Predictions of a model fitted to DFT:

| Compound | Symmetry | Functional | Remark | Predicted band gap [eV] |
|---|---|---|---|---|
| CuInS4Si | Cmcm | ML-hybrid DFT (HSE06) | - | 1.84 |
| Ag3Ba3Mn9PS16 | P2/c | ML-GW (G0W0@r2SCAN) | - | 1.04 |
| CrS6Ti2 | C2/m | ML-hybrid DFT (HSE06) | - | 0.00 |
| F8Mg2SrZn | Cmmm | ML-hybrid DFT (HSE06) | - | 7.79 |
| TePdBr3Cl3 | P-1 | ML-hybrid DFT (HSE06) | - | 2.26 |
| Mg2Ti12IrO7 | P4/nmm | ML-PBE0 | - | 0.07 |
| Al4B4BaO14Pb | Amm2 | ML-hybrid DFT (HSE06) | - | 6.00 |
| BiCl6Sm | C2 | ML-hybrid DFT (HSE06) | 4f levels left out | 5.04 |
| CaScO(BO3) | Pnma | ML-DD-r2SCANH | - | 7.77 |
| Mn4N2O13Ti3Zn2 | Pm | ML-hybrid DFT (HSE06) | - | 2.16 |
| Co8S32SiSn23 | P-42m | ML-HSEsol | - | 0.78 |
| Ag4Co3F11Li12Te6 | P-42m | ML-hybrid DFT (HSE06) | - | 0.59 |